{"compound": "Pd9PtIn2", "space_group": "P4/mmm, tetragonal", "method": "ML-r2SCAN", "formation energy per atom [eV atom⁻¹]": -0.31}
{"compound": "RbScW2O8", "space_group": "P-3m1, trigonal", "method": "ML-r2SCAN", "formation energy per atom [eV atom⁻¹]": -2.70}
{"compound": "YAsS", "space_group": "P4/nmm, tetragonal", "method": "ML-r²SCAN+rVV10", "formation energy per atom [eV atom⁻¹]": -1.82}
{"compound": "As3CAl3", "space_group": "I4132, cubic", "method": "ML-r2SCAN", "formation energy per atom [eV atom⁻¹]": -0.20}
{"compound": "Ag2VI6", "space_group": "R-3, rhombohedral", "method": "ML-r²SCAN+rVV10", "formation energy per atom [eV atom⁻¹]": -0.38}
{"compound": "Ru2PB2", "space_group": "Cm, monoclinic", "method": "ML-r2SCAN", "formation energy per atom [eV atom⁻¹]": -0.27}
{"compound": "SrCaCu2Ge2", "space_group": "P-3m1", "method": "ML-r2SCAN", "formation energy per atom [eV atom⁻¹]": -0.48}
{"compound": "TiMn3RuBi4", "space_group": "C2/m", "method": "ML-r²SCAN+rVV10", "formation energy per atom [eV atom⁻¹]": -0.09}
{"compound": "Na4YPu3S8", "space_group": "R-3m, rhombohedral", "method": "ML-r²SCAN+D3", "formation energy per atom [eV atom⁻¹]": -1.98}
{"compound": "MnNiZn2", "space_group": "I4/mmm, tetragonal", "method": "ML-r2SCAN", "formation energy per atom [eV atom⁻¹]": -0.19}
{"compound": "Ra2Ce2CuIrF16", "space_group": "P-1, triclinic", "method": "ML-r2SCAN", "formation energy per atom [eV atom⁻¹]": -3.42}
{"compound": "AgBiPdS3", "space_group": "P212121, orthorhombic", "method": "ML-r2SCAN", "formation energy per atom [eV atom⁻¹]": -0.35}